Machine-learning estimates for possibly hypothetical materials:

With ML-r2SCAN with HSE06 band edges, we obtain for Y(P) in NaP (P2_12_12_1, orthorhombic) (remark: further charges may be stable) a transition level ε(+1/0) measured from the VBM of 0.64 eV.